In place of calculations or measurements, all entries below give a machine-learned model's estimate of what the named method would yield. Some random noise has been added.

The ML-predicted HSE06 functional places the binding energy (neutral pair relative to its separate neutral parts, positive if bound) for an extra Ni atom between lattice sites immediately neighbouring interstitial H in anatase TiO2 at about 0.46 eV.
For the nearest-neighbour configuration of the Be_Si substitutional defect and Al substituting for Ge in SiGe, the pair binding energy (energy of the isolated neutral defects minus that of the neutral pair) at the ML-predicted HSE06 level of theory is about 0.1 eV.
Going by ML-predicted r2SCAN, the segregation energy (negative when the best interface site is more stable than a site inside the semiconductor) for a single C atom replacing Si at the interface that Si(001) forms with VH2 (relaxed from COD 1538936) (remark: an idealized interface) should be -1.04 eV.
Note that the ML-predicted r2SCAN work of separation (relaxed, with the impurity staying on whichever surface gives the lower energy) for a layer of Ir(001) on a substrate of Ta2O5(110) (B-type pentoxide structure) with F impurities at 4.1e14 cm⁻² sandwiched between them (remark: not checked against measurements) is 0.74 J/m2.
In the case of Cr(110) bonded to Na2O(111) (antifluorite structure) with O at 0.38 monolayer coverage in between (remark: not checked against measurements), the relaxed separation work from ML-predicted r2SCAN is 0.4 J/m2.
The entry for the La_Ga substitutional defect and an interstitial Ti atom on neighbouring sites in InGaZnO4 (remark: all defects neutral) records the ML-predicted HSE06 pairwise binding energy as 0.48 eV.
The ML-predicted HSE06 functional places the interstitial binding energy (relative to the existing neutral cluster and a distant neutral interstitial, positive if bound) for the complex formed when Fe at an interstitial site joins the vacancy-dopant cluster Be3V in silicon at 1.80 eV.
Evaluating the pair binding energy for the nearest-neighbour configuration of one Zn atom in an interstitial position and substitutional H in Si (remark: all defects neutral) with ML-predicted HSE06 gives 3.9 eV.
Density functional theory with ML-predicted r2SCAN+rVV10 puts the work of separation after relaxation for Ag(111) on Ta-ended TaN(0001) (tungsten carbide structure) with 9.6e14 N atoms per square centimetre between them (remark: this method has passed no lab check, and failed one on pairs that react) at 1.0 J/m².
Next is the AuCu/Ge(001) heterointerface hosting the S_i defect (remark: an idealized interface), where ML-predicted r2SCAN puts the best-site segregation energy (interface minus semiconductor interior) at -1.4 eV.
The ML-predicted r2SCAN data give the interfacial work of separation for the Cr(110)/rhombohedral oxyfluoride-type YOF(0001) interface after the addition of 9.1 atoms of B per square nanometre (remark: not checked against measurements) as about 0.0 J/m².
